Neural-network predictions for real and hypothetical materials.

- SrO(100)/BaO2(001) heterostructure, fit 2: ML-r2SCAN+rVV10 with HSE06 band edges ΔE_v (SrO relative to BaO2) 0.22 eV
- Ba3P4(110)/Sb2Te3(0001) heterostructure: ML-r2SCAN+rVV10 with HSE06 band edges ΔE_v (Ba3P4 relative to Sb2Te3) -0.03 eV
- Li2PdO2(001)/Nb2O5(001) heterostructure: ML-r2SCAN+rVV10 with HSE06 band edges ΔE_v (Li2PdO2 relative to Nb2O5) 1.87 eV
- hexagonal BN(0001)/LiF(100) heterostructure: ML-r2SCAN+rVV10 with HSE06 band edges ΔE_v (BN relative to LiF) 2.97 eV
- Bi12SiO20(100)/AlP(110) heterostructure: ML-r2SCAN+rVV10 with HSE06 band edges ΔE_v (Bi12SiO20 relative to AlP) -1.31 eV
- Ba2PbO4(112)/CsN3(101) heterostructure: ML-r2SCAN+rVV10 with HSE06 band edges ΔE_v (Ba2PbO4 relative to CsN3) 0.17 eV
- TlInSe2(100)/InPO4(010) heterostructure: ML-r2SCAN+rVV10 with HSE06 band edges ΔE_v (TlInSe2 relative to InPO4) 2.77 eV
- R-3m MgAl2Se4(0001) on P63/mmc K3Sb(0001): ML-r2SCAN+rVV10 with HSE06 band edges ΔE_v (MgAl2Se4 relative to K3Sb) -1.81 eV
- ZnGeN2(010)/SrZn2Te2(0001) (P-3m1) heterostructure: ML-r2SCAN+rVV10 with HSE06 band edges ΔE_v (ZnGeN2 relative to SrZn2Te2) -1.70 eV
- BeAl2O4(100)/BaTe2(101) heterostructure: ML-r2SCAN+rVV10 with HSE06 band edges ΔE_v (BeAl2O4 relative to BaTe2) -3.19 eV
- MgS(100)/Ca4As2O(001) heterostructure: ML-r2SCAN+rVV10 with HSE06 band edges ΔE_v (MgS relative to Ca4As2O) -1.65 eV
- MgO(100)/La2SiO5(100) heterostructure: ML-r2SCAN+rVV10 with HSE06 band edges ΔE_v (MgO relative to La2SiO5) 0.46 eV